Estimated by a model fitted to DFT

{"compound": "trigonal PtSe2(0001)/rhombohedral RbTbSe2(10-11)", "method": "ML-r2SCAN+rVV10", "remark": "this method failed a lab check: work of separation", "work of separation per unit area [J m-2]": 0.27}
{"compound": "monoclinic Cu2GeS3(010)/cubic BaF2(110)", "method": "ML-r2SCAN+rVV10", "work of separation per unit area [J m-2]": 0.32}
{"compound": "Tl(0001)–FeSi-type RhSi(001) interface", "method": "ML-r2SCAN+rVV10", "remark": "this method has passed no lab check, and failed one on pairs that react", "interface separation energy [J m-2]": 1.47}
{"compound": "Cmce Ga(111) on Fm-3m DyH2(110)", "method": "ML-r2SCAN+rVV10", "work of separation per unit area [J m-2]": 1.52}
{"compound": "tetragonal Mo3B2(201)/tetragonal Hf3Ge2(110)", "method": "ML-r2SCAN+rVV10", "work of separation per unit area [J m-2]": 4.35}
{"compound": "tetragonal TiAl3(001)/hexagonal YGa2(10-11)", "method": "ML-r2SCAN+rVV10", "work of separation per unit area [J m-2]": 2.61}
{"compound": "AgMg(110)–baryte-type BaSO4(100) interface", "method": "ML-r2SCAN+rVV10", "remark": "this method failed a lab check: a work of adhesion's change between two substrates", "interface separation energy [J m-2]": 0.63}
{"compound": "hexagonal Ti(0001)/cubic SrF2(110)", "method": "ML-r2SCAN+rVV10", "remark": "this method failed a lab check: work of separation", "work of separation per unit area [J m-2]": 0.85}
{"compound": "trigonal Ta2C(01-11)/orthorhombic PdGe(011)", "method": "ML-r2SCAN+rVV10", "work of separation per unit area [J m-2]": 2.57}
{"compound": "cubic TiRu(110)/monoclinic Ir4Si5(001)", "method": "ML-r2SCAN+rVV10", "work of separation per unit area [J m-2]": 3.97}
{"compound": "Im-3 IrAs3(100) on P-1 Nb2Se9(001)", "method": "ML-r2SCAN+rVV10", "work of separation per unit area [J m-2]": 1.07}
{"compound": "Ga(010)–delafossite-type PtCoO2(11−20) interface", "method": "ML-r2SCAN+rVV10", "remark": "this method has passed no lab check, and failed one on pairs that react", "interface separation energy [J m-2]": 2.54}
{"compound": "body-centered cubic V(100)/rhombohedral LiRhO2(10-14)", "method": "ML-r2SCAN+rVV10", "remark": "this method failed a lab check: work of separation", "work of separation per unit area [J m-2]": 5.09}
{"compound": "hexagonal C(0001)/cubic BaTe(100)", "method": "ML-r2SCAN+rVV10", "remark": "this method failed a lab check: work of separation", "work of separation per unit area [J m-2]": 0.26}
{"compound": "rhombohedral KErS2(10-14)/cubic AlAs(110)", "method": "ML-r2SCAN+rVV10", "work of separation per unit area [J m-2]": 0.69}
{"compound": "Pmc21 ScAlN2(010) [wurtzite (10-10)] on Fm-3m Rb2PtCl6(100)", "method": "ML-r2SCAN+rVV10", "work of separation per unit area [J m-2]": 0.69}
{"compound": "tetragonal SrHCl(001)/monoclinic Te2O5(001)", "method": "ML-r2SCAN+rVV10", "work of separation per unit area [J m-2]": 0.35}
{"compound": "Fm-3m Co2FeAl(110) on Fm-3m SrF2(110)", "method": "ML-r2SCAN+rVV10", "remark": "this method failed a lab check: work of separation", "work of separation per unit area [J m-2]": 0.68}
{"compound": "cubic SrTl(110)/cubic PbS(110)", "method": "ML-r2SCAN+rVV10", "remark": "this method failed a lab check: work of separation", "work of separation per unit area [J m-2]": 1.24}
{"compound": "trigonal AgScSe2(10-10)/chalcopyrite-type CuPN2(100)", "method": "ML-r2SCAN+rVV10", "work of separation per unit area [J m-2]": 1.22}
{"compound": "Immm RbO(011) on C2/c SnNb2O6(100)", "method": "ML-r2SCAN+rVV10", "work of separation per unit area [J m-2]": 0.43}
{"compound": "P63/m Ti3Se4(11-20) on Pnma Pt2Ge3(001)", "method": "ML-r2SCAN+rVV10", "work of separation per unit area [J m-2]": 0.97}
{"compound": "cubic LaRu2(100)/cubic V3Sb(100)", "method": "ML-r2SCAN+rVV10", "work of separation per unit area [J m-2]": 4.05}
{"compound": "cubic TmMg(110)/trigonal BeF2(10-10)", "method": "ML-r2SCAN+rVV10", "remark": "this method failed a lab check: work of separation", "work of separation per unit area [J m-2]": 1.2}